Pt2Ba3O9 in #167 was studied in ML-r2SCAN, where its elastic constant (C12) equals 68 GPa. TlF2 in #71 was studied in ML-r2SCAN+rVV10, where its elastic constant (C12) equals 28 GPa.